The following values are all machine-learning estimates of the named functional's results, rather than calculations or measurements. Some random noise has been added.

Method: estimated r2SCAN+rVV10; property: relaxed work of separation (impurity left on the energetically preferred surface); structure: V(110) in contact with Mn5Si3-type Ti5Si3(10-10) across an interface containing H at a coverage of 0.58 ML (remark: this method has passed no lab check, and failed one on pairs that react); value: 4.1 J/m2.
Density functional theory with estimated r2SCAN puts the film-substrate work of separation (including relaxation, with the impurity remaining on the surface where it is more stable) for the Sr(111)/Ta-ended ε-Fe2N-type Ta2N(10-11) interface after the addition of Ti at 1.43 monolayer coverage (remark: not checked against measurements) at 1.4 J/m².
Modelling Tl(0001) in contact with ζ-Fe2N-type W2C(111) across an interface containing 12.2 atoms/nm² of Cl (remark: not checked against measurements) with estimated r2SCAN, one finds that the relaxed work of separation is 1.0 J/m2.
For a film of Re(0001) on Mo2N(001) (anti-anatase structure) with Mg at 1/2 monolayer coverage at the interface (remark: not checked against measurements), the estimated r2SCAN impurity-modified work of separation is 2.07 J/m².
Checked the estimated r2SCAN+rVV10 interfacial work of separation (both surfaces relaxed, impurity retained by the one that binds it more strongly) for the Pb(001)/β-YF3-type YF3(001) interface after the addition of 1.1e15 H atoms per square centimetre (remark: this method failed a lab check: a work of adhesion's change between two substrates) and got about 0.4 J/m2.
According to estimated r2SCAN, the relaxed interfacial work of separation for the Sn(100)/TaN(110) (rock salt structure) interface with 0.88 ML of Cl (remark: not checked against measurements) equals 0.31 J/m².
In estimated r2SCAN+rVV10, the film-substrate work of separation (including relaxation, with the impurity remaining on the surface where it is more stable) associated with TiAl(101) on YF3(010) (β-YF3 structure) with H at a coverage of 3/4 ML trapped beneath the film (remark: this method failed a lab check: a work of adhesion's change between two substrates) is about 0.4 J/m².
For rutile-type RuO2(100) coated with Au(111), with 1.2e15 B atoms per square centimetre at the boundary (remark: this method has passed no lab check, and failed one on pairs that react), the estimated r2SCAN+rVV10 work of adhesion (energy per area to part the interface into relaxed surfaces, leaving the impurity where the energy is lower) is 1.05 J/m2.
